Formula, Symmetry, Functional, mh [m₀]
HgMoO4, I41/amd, ML-r2SCAN, 2.18
Bi3SeCl7, P3m1, ML-r²SCAN+rVV10, 4.5
Rb2NaYCl6, P21/c, ML-r²SCAN+rVV10, 9.8
MgSbVO6, P42nm, ML-r2SCAN, 2.02
Fr2MnCl6, R-3, ML-r²SCAN+U+rVV10, 3.9
Al3ZnGa2SnSb7, Cc, ML-r²SCAN+rVV10, 0.312
LiThMgSiSb3, C2/m, ML-r2SCAN, 0.51
Cs2Sn3, C2/c, ML-r2SCAN, 0.69